- hexagonal Dy$_2$Sc$_3$S$_6$ (space group P6/mmm, No. 191): ML-r2SCAN+rVV10 (remark: without LO-TO splitting) top optical phonon 377 cm-1
- HgB4O7 (space group Pmn21): ML-r2SCAN0 (remark: without LO-TO splitting) top optical phonon 1312 cm-1